Approximate values from a learned model for possibly hypothetical materials:

Within ML-r2SCAN, Ac6 Mo1 O12 (C2/m, #12) is found to have an effective mass of holes in the c direction of 5.1 m₀.

Co5 In4 Pd1 Sc6 Sr2 (P-1, #2) was studied in ML-r2SCAN, where its Fermi-level density of states equals 0.495 per eV per atom.

Within ML-r2SCAN, Ag1 F6 Rb5 (C2/m, #12) is found to have an energy offset between the first and second valence bands of 0.002 eV.

Gd1 Hf6 Rh8 Ru1 (P-1, #2) was studied in ML-r2SCAN, where its interband imaginary permittivity ε″ at 3 eV equals 15.6.

Within ML-r2SCAN, Sr3YAg3Bi2Se9 (Cmcm) is found to have a Young's modulus E of 62 GPa.

Within ML-r²SCAN + SOC, Cs2 O4 Rb2 Ti1 (P-1, #2) is found to have a r2SCAN+SOC band gap of 3.45 eV.

Within ML-r2SCAN, Fe14SnGe (I4/mmm) is found to have a stiffness matrix element C11 of 219 GPa.

Within ML-r2SCAN, Ba1 Ge2 Pd1 Sr1 (P4/mmm, #123) is found to have an rms Fermi velocity ⟨v_F²⟩^(1/2) of 4.72 ×10⁵ m/s.

Within ML-r2SCAN, Au4 Ca3 Sb2 Y3 (P-3m1, #164) is found to have a reflectivity at the bottom of the spectral dip of 37.9 %.

Y2Sc6Mn4CoNi3O24 (P-1) (at 300 K) was studied in ML-r²SCAN+U, where its median speed of heat-carrying phonons equals 3.96 km s⁻¹.

A Cd-on-Cu antisite defect (Cd_{Cu}) in CCdTS (I-42m, #121) was studied in ML-r²SCAN+rVV10 with HSE06 band edges (remark: further charges may be stable), where its (+/0) CTL below the CBM equals 0.01 eV.

Within ML-r²SCAN+rVV10 shifted to the HSE06 gap, C14H15WO3 (P21, #4) is found to have a static index of refraction (electronic only) of 1.89.

Ag8 Nb1 O24 Pa3 V4 (R-3m, #166) was studied in ML-r²SCAN+rVV10, where its Young's modulus E equals 69 GPa.

Ag4Co3PbO6 (C2/m) was studied in ML-r2SCAN, where its E_coh equals 4.06 eV per atom.

Within ML-HSE06 + SOC, InGaAs (In content 87.5%)/MgSeTe (Te content 12.5%) grown on InP(001) is found to have a predicted bandgap of In0.875Ga0.125As of 0.377 eV.

Ga2 Mg1 Pt3 Y9 (P4/m, #83) was studied in ML-r2SCAN, where its bulk modulus (K) equals 65 GPa.